Machine-learning estimates, not calculations

Nb3B2 (110) (P4/mbm)/Zr (0001) (P63/mmc) junction / ML-estimated r2SCAN+rVV10 / work of separation: 5.1 J/m²
Hf3Ge2 (100) (P4/mbm)/BeTe (100) (F-43m) junction / ML-estimated r2SCAN+rVV10 (remark: this method failed a lab check: work of separation) / work of separation: 1.93 J/m²
Pmn21 Ag3PSe4(010) on P63/mmc InSe(0001) / ML-estimated r2SCAN+rVV10 / work of separation: 0.25 J/m²
KYS2 (10-14) (R-3m)/CaSnO3 (10-14) (R-3) junction / ML-estimated r2SCAN+rVV10 / work of separation: 0.95 J/m²
YMg (100) (Pm-3m)/TiB (001) (Pnma) junction / ML-estimated r2SCAN+rVV10 / work of separation: 3.11 J/m²
Ag2BaSnS4 (001) (I222)/InTaO4 (010) (P2/c) junction / ML-estimated r2SCAN+rVV10 / work of separation: 0.7 J/m²
Ru (0001) (P63/mmc)/HfSi2 (021) (Cmcm) junction / ML-estimated r2SCAN+rVV10 / work of separation: 4.62 J/m²
Pm-3m YbHg(111) on Fm-3m Fe3Si(111) / ML-estimated r2SCAN+rVV10 / work of separation: 2.28 J/m²